These calculated values have been blurred a little, so none is exact

Calculations on diffusion of C-site O via C vacancies in 4H-silicon carbide (P63mc, #186) (neutral) with approximate r²SCAN yield a migration energy in the (0 0 1) plane of 3.07 eV.
Calculations on the (Cd_{Ga} + Zn_{Ga}) complex in GaN (gallium(III) nitride) with approximate HSE06 yield a pair binding energy for Cd_{Ga} (q = -1) + Zn_{Ga} (q = -1) ⇌ (Cd_{Ga}–Zn_{Ga}) (q = -2) (> 0 is attractive) of -0.48 eV.
Calculations on the (Ca_{Hf} + F_{i}) complex in monoclinic hafnium dioxide with approximate HSE06 (remark: Ca_Hf–F_i(-1) can rearrange into a lower defect; the host may rearrange around Ca_Hf–F_i(-1); Ca_Hf–F_i can rearrange into a lower defect) yield a charge-state transition level (-3/-1) referenced to the VBM of 2.21 eV.
Calculations on the (Ge_{Ga} + S_{O}) complex in beta-gallia (C2/m, #12) with approximate HSE06 (remark: Ge_Ga–S_O(+5) may not be converged; the host may rearrange around Ge_Ga–S_O(+5); S_O(+4) may not be converged; the host may rearrange around S_O(+4)) yield a pair binding energy for Ge_{Ga} (q = +1) + S_{O} (q = +4) ⇌ (Ge_{Ga}–S_{O}) (q = +5) (> 0 is attractive) of -1.89 eV.
With approximate HSE06, we obtain for Na on Ca's site next to a vacancy of F in CaF2 (Fm-3m) a charge-state transition level (-1/0) referenced to the VBM of 8.45 eV.
Calculations on the (Hf_{Al} + N_{O}) complex in θ-aluminium oxide with approximate HSE06 yield a charge-state transition level (-1/0) referenced to the VBM of 6.15 eV.
With approximate HSE06, we obtain for Si on Ga's site next to a vacancy of Ga in CuAu-I ordered InGaAs2 (P-4m2) (an ordered alloy) (remark: Si_Ga–v_Ga can rearrange into a lower defect; v_Ga can rearrange into a lower defect) a pair binding energy for neutral pair from neutral constituents (> 0 is attractive) of 0.79 eV.
Calculations on Ta on Hf's site next to Y on Zr's site in HfZrO4 (Pc) (an ordered alloy) with approximate HSE06 yield a pair binding energy for Ta_{Hf} (q = +1) + Y_{Zr} (q = 0) ⇌ (Ta_{Hf}–Y_{Zr}) (q = +1) (> 0 is attractive) of -0.14 eV.